Approximate values from a learned model for possibly hypothetical materials (not first-principles results):

| compound | space group | method | excess of the least direct gap over the band gap by DD-r2SCANH [eV] |
|---|---|---|---|
| Li$_3$ScF$_6$ | R3 | ML-DD-r²SCANH | 0.03 |
| Sr$_4$In$_4$SnSe$_{12}$ | P$\bar{4}$2$_1$c | ML-DD-r²SCANH with spin-orbit coupling | 0.00 |